Rough figures, taken from calculations and perturbed at random.

For reference, the approximate r²SCAN+rVV10 with HSE06 band edges hole barrier from the lower sheet into the upper for PdS2 on PtSeTe (remark: this method failed a lab check: barrier for holes) is about 1.25 eV.
For a system consisting of a bilayer with SnSe2 on top of Bi2Te2S (remark: this method failed a lab check: barrier for holes), the approximate r²SCAN+rVV10 with HSE06 band edges hole barrier from the lower sheet into the upper is 0.81 eV.
For SiH on GaSe (remark: this method failed a lab check: barrier for holes), the hole barrier from the lower sheet into the upper expected from approximate r²SCAN+rVV10 with HSE06 band edges is -0.12 eV.
Method: approximate r²SCAN+rVV10 with HSE06 band edges; property: hole barrier from the lower sheet into the upper; structure: a bilayer with BiOI on top of MoxW1−xSe2 (x = 0.5) (remark: this method failed a lab check: barrier for holes); value: 0.8 eV.
Checked the approximate r²SCAN+rVV10 with HSE06 band edges hole barrier from the lower sheet into the upper for a bilayer with MoSe2 on top of ZrS2 (remark: this method failed a lab check: barrier for holes) and got -1.7 eV.
For InOBr on InSe (remark: this method failed a lab check: barrier for holes), we find the approximate r²SCAN+rVV10 with HSE06 band edges hole barrier from the lower sheet into the upper to be about 1.86 eV.
Going by approximate r²SCAN+rVV10 with HSE06 band edges, the hole barrier from the lower sheet into the upper for a bilayer with MoxW1−xSe2 (x = 0.5) on top of SnS2 (remark: this method failed a lab check: barrier for holes) should be about -2.0 eV.
The approximate r²SCAN+rVV10 with HSE06 band edges hole barrier from the lower sheet into the upper for WS2 on GaS (remark: this method failed a lab check: barrier for holes) is -1.1 eV.
Note that the approximate r²SCAN+rVV10 with HSE06 band edges hole barrier from the lower sheet into the upper for PtTeSe on Mo0.25W0.75S2 (remark: this method failed a lab check: barrier for holes) is -0.1 eV.
Note on SnSe2 on SnS (remark: unreliable, as it has next to no gap; this method failed a lab check: barrier for holes): hole barrier from the lower sheet into the upper with approximate r²SCAN+rVV10 with HSE06 band edges is 0.31 eV.
The approximate r²SCAN+rVV10 with HSE06 band edges hole barrier from the lower sheet into the upper for MgI2 on YOBr (remark: this method failed a lab check: barrier for holes) is about -1.44 eV.
We report the approximate r²SCAN+rVV10 with HSE06 band edges hole barrier from the lower sheet into the upper for a bilayer with GaSe on top of Bi2Se3 (remark: this method failed a lab check: barrier for holes) as -0.25 eV.
The predicted hole barrier from the lower sheet into the upper for a bilayer with PtSSe on top of WS2 (remark: this method failed a lab check: barrier for holes), using approximate r²SCAN+rVV10 with HSE06 band edges, is about 0.5 eV.
[approximate r²SCAN+rVV10 with HSE06 band edges] The hole barrier from the lower sheet into the upper for ZnPS3 on ZrSSe (remark: this method failed a lab check: barrier for holes) is 0.22 eV.
Approximate r²SCAN+rVV10 with HSE06 band edges hole barrier from the lower sheet into the upper for a bilayer with BiOCl on top of PdS2 (remark: this method failed a lab check: barrier for holes): 2.0 eV.
